A fitted model's guesses for possibly hypothetical materials (not calculations).

Calculations on La6Mg7Be7As8 in P4mm with ML-r2SCAN yield an imaginary dielectric function ε_2 (interband only) at 2 eV of 11.2.

Calculations on CaLa2Pd2Al7 in R-3m with ML-r2SCAN yield an imaginary dielectric function ε_2 (interband only) at 2 eV of 23.4.

With ML-r2SCAN, we obtain for ZnGa2BiW2 in P21/m an imaginary dielectric function ε_2 (interband only) at 2 eV of 21.3.

With ML-r2SCAN, we obtain for ScHfGaRu in F-43m an imaginary dielectric function ε_2 (interband only) at 2 eV of 17.1.

With ML-r2SCAN, we obtain for Sc2PdSi in Fm-3m an imaginary dielectric function ε_2 (interband only) at 2 eV of 10.7.

With ML-r2SCAN, we obtain for NdAg8Ga4 in I4/mmm an imaginary dielectric function ε_2 (interband only) at 2 eV of 17.6.

With ML-r2SCAN, we obtain for RuIrS4 in P21/c an imaginary dielectric function ε_2 (interband only) at 2 eV of 8.9.

Calculations on RaAgRh4Al2 in P4/mmm with ML-r2SCAN yield an imaginary dielectric function ε_2 (interband only) at 2 eV of 17.0.

With ML-r2SCAN, we obtain for Ca3Pd3Ga8 in Immm an imaginary dielectric function ε_2 (interband only) at 2 eV of 24.5.

With ML-r2SCAN, we obtain for Ba5AlIn9Pt2Au6 in Pmmn an imaginary dielectric function ε_2 (interband only) at 2 eV of 14.1.

Calculations on ZrV2Ir4Rh2 in C2/m with ML-r2SCAN yield an imaginary dielectric function ε_2 (interband only) at 2 eV of 40.6.

With ML-r2SCAN, we obtain for Pt4GeMg in F-43m an imaginary dielectric function ε_2 (interband only) at 2 eV of 28.8.

Calculations on Sr2Pt3MgGe4 in P-4m2 with ML-r2SCAN yield an imaginary dielectric function ε_2 (interband only) at 2 eV of 10.5.

With ML-r2SCAN, we obtain for Cu3PtTe4 in P-43m an imaginary dielectric function ε_2 (interband only) at 2 eV of 3.44.

Calculations on N5CSn3 in P63/mcm with ML-r2SCAN yield an imaginary dielectric function ε_2 (interband only) at 2 eV of 2.54.

Calculations on Ir2TiGe in I4/mmm with ML-r2SCAN yield an imaginary dielectric function ε_2 (interband only) at 2 eV of 23.1.

With ML-r2SCAN, we obtain for Tm11Cd2Bi7Se2S14 in P-6m2 an imaginary dielectric function ε_2 (interband only) at 2 eV of 4.90.

Calculations on SrIr4Si6 in P-6m2 with ML-r2SCAN yield an imaginary dielectric function ε_2 (interband only) at 2 eV of 14.0.

Calculations on SrAu2Ga5 in C2/m with ML-r2SCAN yield an imaginary dielectric function ε_2 (interband only) at 2 eV of 29.1.

Calculations on ZrRuZn11 in C2/m with ML-r2SCAN yield an imaginary dielectric function ε_2 (interband only) at 2 eV of 20.5.

With ML-r2SCAN, we obtain for Cu5AgIrRh in P21/c an imaginary dielectric function ε_2 (interband only) at 2 eV of 21.4.

Calculations on AlNiGe3Ru3 in P63/mmc with ML-r2SCAN yield an imaginary dielectric function ε_2 (interband only) at 2 eV of 17.3.

Calculations on InPdSi3 in C2/m with ML-r2SCAN yield an imaginary dielectric function ε_2 (interband only) at 2 eV of 28.3.

With ML-r2SCAN, we obtain for Sn5P3 in P63/mcm an imaginary dielectric function ε_2 (interband only) at 2 eV of 38.7.